{"formula": "In0.6875Al0.3125As0.9375Sb0.0625/Al0.625Ga0.375Sb on GaSb(001)", "xc": "ML-HSE06 with spin–orbit coupling", "remark": "this method failed a lab check", "conduction band discontinuity ΔEc (positive if higher in Al0.625Ga0.375Sb) [eV]": 1.03}
{"formula": "a-La0.7Ta0.3O1.54N0.17/1L WSe2 interface", "xc": "ML-r²SCAN with hybrid band edges", "remark": "a learned potential made the glass; this method failed a lab check", "conduction band offset (CBO, La0.7Ta0.3O1.54N0.17 minus WSe2) [eV]": 2.62}
{"formula": "Te3As4AuS13", "sg": "P-1", "xc": "ML-r²SCAN+rVV10", "predicted bandgap energy [eV]": 0.14}
{"formula": "Pb2InBr5", "sg": "P21/c", "xc": "ML-r²SCAN+rVV10", "bulk modulus B [GPa]": 23.9}
{"formula": "a-HfO2/Ga2AsSb interface", "xc": "ML-r²SCAN with hybrid band edges", "remark": "a learned potential made the glass; this method failed a lab check", "conduction band offset (CBO, HfO2 minus Ga2AsSb) [eV]": 2.53}
{"formula": "aluminum magnesium silicon potassium oxide glass (Al0.67Mg0.14Si0.13K0.06O1.435)", "xc": "ML-r²SCAN+rVV10", "remark": "a learned potential made the glass", "elastic modulus [GPa]": 117}
{"formula": "Cs2Y2NpTe6", "sg": "C2/m", "xc": "ML-DFT-HSE06", "predicted bandgap energy [eV]": 1.70}
{"formula": "Sr4As3", "sg": "R-3m", "xc": "ML-PBEsol with spin–orbit coupling", "room-temperature resistivity [micro-ohm cm]": 122}
{"formula": "amorphous Al72Li14P14 oxide", "xc": "ML-r²SCAN+rVV10", "remark": "a learned potential made the glass", "volumetric mass density [g/cc]": 2.84}
{"formula": "non-crystalline Pb-W (45 at.% W, balance Pb)", "xc": "ML-DFT-r2SCAN", "remark": "a learned potential made the glass; the modulus is about 15% above a fully relaxed glass's", "elastic modulus [GPa]": 50.9}
{"formula": "InHfSe3", "sg": "R3m", "xc": "ML-r²SCAN+rVV10", "bulk modulus B [GPa]": 35.4}
{"formula": "Cs4In2S5", "sg": "P-1", "case": "Sn on the In site (SnIn)", "xc": "ML-r²SCAN+rVV10 with HSE06 band edges", "remark": "further charges may be stable", "ε(0/1+) − Ev [eV]": 2.16}
{"formula": "non-crystalline Ti-Al-W (26 at.% Al and 18 at.% W, balance Ti)", "xc": "ML-DFT-r2SCAN", "remark": "a learned potential made the glass", "formation energy relative to the pure elements [eV atom⁻¹]": -0.05}
{"formula": "Hg7Cd8CuTe8S8", "sg": "P1", "xc": "ML-r²SCAN+rVV10", "formation enthalpy [eV atom⁻¹]": -0.37}
{"formula": "NaY3SiS7", "sg": "P63", "xc": "ML-DFT-r2SCAN", "high-frequency relative permittivity": 6.18}
{"formula": "Rb2PbGe", "sg": "C2", "xc": "ML-r²SCAN+rVV10", "average lattice thermal conductivity κL at room temperature without isotope scattering (Boltzmann transport equation, r2SCAN) [W/mK]": 0.284}
{"formula": "CaMnNiGe2", "sg": "I-4m2", "case": "(116) surface", "xc": "ML-DFT-PBEsol", "specific surface energy [J/m^2]": 1.28}
{"formula": "amorphous Sb44Se56", "xc": "an ML model of a learned potential", "volumetric mass density [g/cc]": 5.24}
{"formula": "FeSe2", "sg": "Pnnm", "case": "N on the Se site (NSe)", "xc": "ML-r²SCAN with HSE06 band edges", "remark": "further charges may be stable", "ε(0/1+) − Ev [eV]": 0.57}
{"formula": "Pb-Hf-O glass (cation ratio Pb:Hf = 90:10)", "xc": "ML-r²SCAN with HSE06's shift", "remark": "a learned potential made the glass; this method failed a lab check", "predicted optical band gap Eg from the Tauc plot [eV]": 2.68}
{"formula": "Pb2S(TiS3)", "sg": "P212121", "xc": "ML-DFT-r2SCAN", "bulk modulus B [GPa]": 29.8}
{"formula": "film of Rh(001) on α-MoB-structured MoB(112)", "xc": "ML-r²SCAN+rVV10", "remark": "this method failed a lab check", "work of separation (WoS) [J/m^2]": 5.09}
{"formula": "Zr2RuB6", "sg": "Pbam", "case": "(010) slab", "xc": "ML-DFT-r2SCAN", "specific surface energy [J/m^2]": 3.05}
{"formula": "Ba2In2B3N3", "sg": "P321", "case": "(01-11) slab", "xc": "ML-DFT-r2SCAN", "workfunction [eV]": 2.66}
{"formula": "film of cubic ErAuSn(110) on orthorhombic Sr2Sn(001)", "xc": "ML-r²SCAN+rVV10", "remark": "this method failed a lab check", "work of interfacial separation [J/m^2]": 1.53}
{"formula": "(Si0.96Zr0.04)O2 glass", "xc": "ML-r²SCAN with HSE06's shift", "remark": "a learned potential made the glass; this method failed a lab check", "predicted optical band gap Eg from the Tauc plot [eV]": 6.60}
{"formula": "BaHf2TaN4", "sg": "P-3m1", "xc": "ML-DFT-r2SCAN", "formation enthalpy [eV atom⁻¹]": -1.49}
{"formula": "Sn", "sg": "Fd-3m", "case": "dilute limit of Mn doping", "xc": "ML-DFT-r2SCAN", "enthalpy of solution from the pure element [eV]": 1.18}
{"formula": "VRh3 on CdS(10-10)", "xc": "ML-DFT-r2SCAN", "interfacial energy per unit area (γ_int) [J/m^2]": 0.91}
{"formula": "Rb2Pb3HfS6", "sg": "Pna2_1", "xc": "ML-DFT-HSE06", "predicted bandgap energy [eV]": 2.34}
{"formula": "rossite CaV2O6·4H2O", "case": "(011) slab", "xc": "ML-DFT-r2SCAN", "IP [eV]": 7.33}
{"formula": "Cs2TeS4", "sg": "P2_1/c", "xc": "ML-r²SCANh", "remark": "without LO-TO splitting", "top zone-centre optical mode [cm^-1]": 458}